Q: What does ML-r2SCAN+U+rVV10 give for Be₄Ni₃Al₅O₁₆ (space group P1) (remark: without LO-TO splitting)?
A: The highest-frequency Γ mode without LO–TO splitting is 924 cm⁻¹.

Task: estimate the ML-r2SCAN meta-GGA result for Pt₅AuMg (space group Fdd2) (remark: without LO-TO splitting).
Answer: highest-frequency Γ mode without LO–TO splitting 257 cm⁻¹

Task: estimate the ML-r2SCAN meta-GGA result for SmNi2P2 (space group I-4) (remark: without LO-TO splitting).
Answer: highest-frequency Γ mode without LO–TO splitting 381 cm⁻¹

Task: estimate the ML-r2SCANh result for Ca₃In₂Sn₃O₁₂ (space group I4₁/a) (remark: without LO-TO splitting).
Answer: highest-frequency Γ mode without LO–TO splitting 731 cm⁻¹